Surrogate-model predictions for real and hypothetical materials.

ML-r2SCAN gives the (130) surface of SrY2O4 in Cmcm an ionization energy of 4.34 eV.

ML-r2SCAN+rVV10 gives amorphous S-Se-Ge (45 at.% Se and 9 at.% Ge, balance S) (remark: a learned potential made the glass) a formation energy of 0.02 eV/atom.

ML-r2SCAN+rVV10 predicts that the (121) surface of InAlCl4 in P212121 has an ionization energy of 6.94 eV.

ML-r2SCAN+rVV10 gives amorphous niobium calcium gallium oxide (Nb₀.₅₁Ca₀.₃₆Ga₀.₁₃O₁.₈₃) (remark: a learned potential made the glass) a density of 4.22 g/cm³.

ML-r2SCAN predicts that the (301) surface of Ag8Sn in I4/mmm has an adsorption energy of NH3 by r2SCAN of -0.45 eV.

ML-r2SCAN predicts that CaSn(PO₄)₂ in C2/m, no. 12 (remark: without LO-TO splitting) has a top optical phonon of 1212 cm-1.

ML-r2SCAN with HSE06's shift predicts that amorphous titanium zirconium zinc oxide (Ti₀.₅₃Zr₀.₄₁Zn₀.₀₆O₁.₉₄) (remark: a learned potential made the glass; this method failed a lab check) has an estimated Tauc gap of 4.20 eV.

ML-r2SCAN+rVV10 gives Lu(OH)₂Br in P1, no. 1 a hole mass of 1.38 m_e.

ML-r2SCAN+U on a learned potential's paths predicts that oxygen hopping between interstitial positions in PtSnO₄ in Pmn2₁, no. 31 (ion charge: -2, path: the easiest) has a migration barrier of 0.91 eV.

ML-r2SCAN+U predicts that a (011) slab of Ca₂MnHfO₆ in P2₁/c, no. 14 (from the bulk band edges) has an ionization energy of 5.33 eV.

ML-r2SCAN+rVV10 gives Ni(111) on top of Ti-ended 211 MAX-structured Ti₂SnC(0001) (remark: this method failed a lab check) a work of separation of 5.26 J/m².

ML-r2SCAN+rVV10 with HSE06 band edges predicts that V_{Te} in Li₂AgTaTe₄ in P4̄2m, no. 111 (remark: further charges may be stable) has a transition level above valence band (0/-1) of 2.14 eV.

ML-r2SCAN and r2SCAN+rVV10 predicts that ScTl7SnBi2S10 in P-1 has an electronic permittivity of 9.7.

ML-r2SCAN gives the (001) surface of LaCo in P4/nmm a surface energy of 0.40 J/m2.

ML-r2SCAN gives Ag₃TiC₄ in P6₃/mmc, no. 194 a plasma frequency of 4.15 eV.

ML-r2SCAN+rVV10 predicts that MgB12H12 in Cc has an estimated band gap of 5.25 eV.

ML-r2SCAN gives magnesium tetraboride in P6/mmm, no. 191 a mean linear thermal expansion at 300 K of 6.8 ppm/K.

ML-PBEsol gives a (130) slab of ZrTaSi₃S in Cmcm, no. 63 a surface energy of 1.50 J/m2.

ML-r2SCAN predicts that Hf₃As₃S₈ in C2/c, no. 15 has a plasma frequency of 1.89 eV.

ML-r2SCAN+U predicts that Li₂Ti₃O₆ in P2₁/m, no. 11 (remark: without LO-TO splitting) has a top optical phonon of 705 cm-1.

ML-r2SCAN gives Cr solute in Pd at 650 K a free energy of segregation to grain boundaries of -0.06 eV.

ML-r2SCAN gives Ba₇SrSiO₁₀ in P1̄, no. 2 a mean electron mass of 0.87 m_e.

ML-HSE06 predicts that Br_{O} in SrMgB₂O₅ in C2/c, no. 15 (remark: further charges may be stable) has a transition level above valence band (+1/0) of 4.68 eV.

ML-r2SCAN+rVV10 predicts that amorphous Se-Si-Sb (22 at.% Si and 11 at.% Sb, balance Se) (remark: a learned potential made the glass) has a density of 3.84 g/cm³.